Rough figures, taken from calculations and perturbed at random

| Formula | Space group | System | Functional | Remark | Result |
|---|---|---|---|---|---|
| w-AlN | - | complex of a S atom occupying a N site and Y on the Al site | approximate HSE06 | - | binding energy with the Fermi level at mid-gap -0.14 eV |
| monoclinic Ga2O3 | - | complex of a Cl_O substitution and Ti substituting for Ga | approximate HSE06 | - | binding energy (positive if they attract) (Cl_O(+1) + Ti_Ga(+1) → Cl_O–Ti_Ga(+2)) -1.04 eV |
| BeO | - | Ti atom at an interstitial site, q = +4, wurtzite | approximate r2SCAN | In r2SCAN another form that isn't compact lies up to 0.1 eV below the one that the barrier counts from | diffusion barrier (within the (0 0 1) plane) 1.9 eV |
| ZrSiO4 | I41/amd | La_Zr-P_Si pair | approximate HSE06 | - | transition level above valence band (0/-2) 5.74 eV |
| monoclinic ZrO2 | - | Al substituting for Zr | approximate HSE06 | - | transition level above valence band (0/-1) 0.66 eV |
| diamond | - | interstitial S in charge state 0 | approximate r2SCAN | - | migration energy (in all three dimensions) 3.97 eV |
| cubic BAs | - | Be_B-Be_B complex | approximate HSE06 | - | binding energy of the 0 complex 0.42 eV |
| HfZrO4 | Pc | Al on Hf's site next to Al on Hf's site, an ordered alloy | approximate HSE06 | the host may rearrange around Al_Hf–Al_Hf(0) | association energy for Al_Hf(0) + Al_Hf(0) → Al_Hf–Al_Hf(0) 1.75 eV |
| monoclinic HfO2 | P21/c | Mg on Hf's site next to Sr on Hf's site | approximate HSE06 | the host may rearrange around Mg_Hf–Sr_Hf(0); the host may rearrange around Mg_Hf–Sr_Hf(-2) | transition level for 0/-2 relative to the VBM 1.39 eV |
| InGaZnO4 | P2/m | lithium at a zinc site next to substitutional lithium on the zinc sublattice, an ordered alloy | approximate HSE06 | the host may rearrange around Li_Zn–Li_Zn(+1); a lower state of Li_Zn–Li_Zn(+1) may be missing; the host may rearrange around Li_Zn–Li_Zn(0) | transition level above valence band (+1/0) 0.49 eV |
| alpha-GaN | - | C on Ga's site next to Mn on Ga's site | approximate HSE06 | - | complex binding energy with E_F at the conduction band's bottom 0.56 eV |
| hafnon (HfSiO4) | - | N on O's site next to Ti on Hf's site | approximate HSE06 | - | reaction energy gain for N_O(0) + Ti_Hf(0) → N_O–Ti_Hf(0) 0.38 eV |
| α-quartz GeO2 | P3121 | Hf_Ge-V_Ge complex | approximate HSE06 | Hf_Ge–v_Ge(-2) can rearrange into a lower defect | thermodynamic -1/-2 level above the valence band 4.82 eV |
| germanium | - | single F interstitial directly beside a single B atom replacing Ge | approximate HSE06 | - | charge-conserving binding energy for B_Ge(-1) + F_i(-1) → B_Ge–F_i(-2) -0.06 eV |
| BN | F-43m | interstitial arsenic diffusion, zinc-blende, charge -1 | approximate HSE06 | - | migration barrier (in all three dimensions) 7.27 eV |
| bulk 2H-WSe2 | - | nearest-neighbour pair of a vacancy on the Se sublattice and the Cl-on-Se substitution | approximate HSE06 | - | transition level above valence band (0/-1) 0.44 eV |
| ZB InP | - | 1NN complex of the Se_P substitutional defect with the H interstitial | approximate HSE06 | - | binding energy (positive if they attract) (Se_P(+1) + H_i(-1) → Se_P–H_i(0)) 0.47 eV |
| α-Al2O3 | R-3c | C_O substitution | approximate HSE06 | - | transition level above valence band (0/-1) 3.46 eV |
| wurtzite ZnO | - | N on O's site next to interstitial H | approximate HSE06 | N_O–H_i(+4) may not be converged; the host may rearrange around N_O(+3) | binding energy (positive if they attract) (N_O(+3) + H_i(+1) → N_O–H_i(+4)) -1 eV |
| bixbyite Y2O3 | - | Al on Y's site next to Ge on Y's site | approximate HSE06 | - | transition level above valence band (+2/+1) 0.75 eV |
| zinc-blende GaAs | - | N on the As sublattice with one Li atom in an interstitial position as its nearest neighbour | approximate HSE06 | the host may rearrange around N_As–Li_i(-1) | thermodynamic +1/-1 level above the valence band 0.95 eV |
| ZnTe | - | interstitial In atom [+3], zinc-blende | approximate r2SCAN | In r2SCAN a form with the displaced host atom further from the guest, or the host further rearranged, lies up to 0.9 eV below the lowest compact form | energy barrier for diffusion (excluding formation) (in all three dimensions) 1.01 eV |
| β-Si3N4 | - | vacant N site next to a H interstitial | approximate HSE06 | - | complex binding energy, v_N(-2) + H_i(-1) → v_N–H_i(-3) 0.33 eV |
| α-quartz SiO2 | - | F interstitial beside a Zr_Si substitution | approximate HSE06 | Zr_Si–F_i can rearrange into a lower defect; F_i can rearrange into a lower defect | binding energy of the pair in charge state 0 0.89 eV |